Estimates, from a fitted model

Table. ML-estimated bulk modulus K [GPa].
RuBi2Se2Br5 21
LuPt2 intermetallic 200
InClO 37
cerium oxide (CeO) 130
strontium indium oxide (Sr19In8O7) 46
ClF5 8
yttrium lanthanum barium sulfide (Y0.95La0.05BaS2) 66
AlHf3CN 190
Cs4SnBr6 (R-3c) 10
potassium gallium hydride (K3GaH6) 15
LaAsSe 75
Ge2Se 37
Al3TmLi2BaC4 100
aluminum vanadium oxide (AlVO4) 120
Eu6SiNi3O14 150
zinc ruthenium oxide (Zn2Ru2O7) (Fd-3m) 200
MgAl2H12C2O14 44
nickel silicide (Ni5Si) 210